Estimated by a model fitted to DFT

Hf0.5Zr0.5O2 in hafnia's polar orthorhombic form, with Hf and Zr in alternate (001) planes, S_O substitution paired with an extra, interstitial Zr atom / ML-predicted HSE06 / binding energy of the pair in charge state +8 -1.79 eV
alpha-SnO, Ge at a site normally held by Sn as a nearest neighbour of interstitial C / estimated HSE06 / energy gain upon Ge_Sn(0) + C_i(+2) → Ge_Sn–C_i(+2) 0.47 eV
rock-salt MgO, lanthanum atom occupying a magnesium site next to a missing oxygen atom / ML-estimated HSE06 / pair binding energy (La_Mg(+1) + v_O(+2) → La_Mg–v_O(+3)) -0.75 eV
monoclinic HfO2, complex of rhenium in place of one hafnium atom and scandium in place of one hafnium atom / ML-predicted HSE06 / binding energy associated with Re_Hf(-1) + Sc_Hf(-1) → Re_Hf–Sc_Hf(-2) -0.13 eV
cuprite (Cu2O), nearest-neighbor pair of substitutional Cl on the O sublattice and an As_Cu substitution / ML-estimated HSE06 / binding energy for As_Cu(0) + Cl_O(0) → As_Cu–Cl_O(0) 0.94 eV
bulk 2H-WSe2, F substituting for Se paired with Ta on the W site / surrogate HSE06 / pair binding energy (F_Se(0) + Ta_W(-1) → F_Se–Ta_W(-1)) 0.47 eV
rhombohedral LaAlO3, nearest-neighbor pair of Ti in place of one Al atom and F in place of one O atom / surrogate HSE06 / binding energy (positive if they attract) (F_O(+1) + Ti_Al(0) + e⁻ → F_O–Ti_Al(0)) 0.13 eV
diamond cubic Si (Fd-3m), Pt on Si's site next to interstitial vanadium (V, which isn't a vacancy) / ML-predicted HSE06 / association energy (n-type limit, EF = Ec, positive means attraction) 1.54 eV
HfSiO4 (I41/amd), one Zn atom in place of a host Hf atom with Be substituting for Si as its nearest neighbour / estimated HSE06 / energy lowering upon pairing, Be_Si(0) + Zn_Hf(-2) → Be_Si–Zn_Hf(-2) 0.82 eV
sapphire (Al2O3), first-neighbour pair formed by interstitial Co and an interstitial Be atom / ML-HSE06 / complex binding energy, Be_i(+2) + Co_i(+2) → Be_i–Co_i(+4) -1.25 eV
monoclinic ZrO2 (P21/c), extra Cu atom between lattice sites and P substituting for O side by side / ML-HSE06 / energy lowering upon pairing, P_O(+5) + Cu_i(+2) → P_O–Cu_i(+7) -1.21 eV
ZrSiO4 (I41/amd), Zn_Si-Cu_i complex / ML-estimated HSE06 / binding energy for E_F pinned at the valence band's top 0.23 eV
bulk 2H-MoS2, Be_Mo-Si_Mo pair / surrogate HSE06 / binding energy evaluated at mid-gap 0.39 eV
zinc-blende GaAs, nearest-neighbor pair of a K_Ga substitution and Be replacing a Ga atom / ML-predicted HSE06 / association energy for Be_Ga(-1) + K_Ga(-1) → Be_Ga–K_Ga(-2) 0.21 eV
α-quartz SiO2 (P3221), interstitial Cu atom as a nearest neighbour of one Sr atom in place of a host Si atom / surrogate HSE06 / energy released by the reaction Sr_Si(-2) + Cu_i(-1) → Sr_Si–Cu_i(-3) -0.21 eV
orthorhombic Si2N2O, P on Si's site next to Se on O's site / estimated HSE06 / association energy for P_Si(-3) + Se_O(0) → P_Si–Se_O(-3) 1.46 eV
wurtzite AlN, Sn on the Al sublattice with the Si_Al substitutional defect as its nearest neighbour / ML-predicted HSE06 / E_B (neutral) 2.07 eV
bixbyite In2O3 (Ia-3), B_In-F_O pair / ML-HSE06 / association energy for B_In(0) + F_O(+1) → B_In–F_O(+1) 0.62 eV
β-Si3N4, Na_Si-Ti_Si complex / ML-predicted HSE06 / binding energy of the pair in charge state -3 0.42 eV
cubic Y2O3 (Ia-3), one Al atom in place of a host Y atom paired with interstitial Na at nearest-neighbour distance / ML-HSE06 / association energy for Al_Y(-1) + Na_i(+1) → Al_Y–Na_i(0) 0.8 eV
zinc-blende CdTe, Na substituting for Cd in the first coordination shell of the O interstitial / surrogate HSE06 / binding energy (positive if they attract) (between neutral defects) 0.71 eV
h-BN, Ca_B-Li_B complex / surrogate HSE06 / complex binding energy for total charge -3 -0.97 eV
4H-SiC (P63mc), Sn_Si substitutional defect and Sc at a site normally held by C side by side / surrogate HSE06 / fixed-charge binding energy (q = +2) 0.41 eV
β-Ga2O3, complex of Re in place of one Ga atom and Ti substituting for Ga / ML-HSE06 / reaction energy gain for Re_Ga(+3) + Ti_Ga(+1) → Re_Ga–Ti_Ga(+4) -1.04 eV
wurtzite GaN (P63mc), La_Ga-Mn_Ga pair / ML-estimated HSE06 / defect-pair binding energy for La_Ga(0) + Mn_Ga(-1) → La_Ga–Mn_Ga(-1) 0.14 eV
wurtzite ZnO (P63mc), Ag on Zn's site next to interstitial Mn / ML-HSE06 / binding energy (positive if they attract) (Fermi level at the conduction band's bottom) 0.77 eV
InGaZnO4 (P2/m), Al on Zn's site next to Sb on Zn's site, an ordered alloy / ML-estimated HSE06 / binding energy evaluated at mid-gap -0.89 eV
sphalerite ZnTe, complex of tin in place of one zinc atom and yttrium on the zinc site / surrogate HSE06 / stabilization energy of the pair in Sn_Zn(+2) + Y_Zn(+1) → Sn_Zn–Y_Zn(+3) -0.47 eV
rutile SnO2, nearest-neighbor pair of Ti in place of one Sn atom and Sb on the Sn site / ML-HSE06 / binding energy (positive if they attract) (between neutral defects) 0.08 eV
hexagonal La2O3, P on La's site next to interstitial H / ML-estimated HSE06 / binding energy of the complex formed via P_La(0) + H_i(-1) → P_La–H_i(-1) 0.96 eV
CuAu-type InGaAs2, Na at an In site paired with a V_As vacancy, an ordered alloy / ML-estimated HSE06 / binding energy (attraction positive) for Na_In(-2) + v_As(+1) → Na_In–v_As(-1) 1.16 eV